# Approximate values from a learned model for materials that may not exist (not first-principles results)

When the (211) surface of Ti3Sc13 (space group Amm2) is calculated with ML-DFT (r2SCAN), the surface energy is 1.40 J/m². When V7NbY8O32(0 1 0) surface (space group P1) is calculated with ML-DFT (r2SCAN), the surface energy is 0.71 J/m².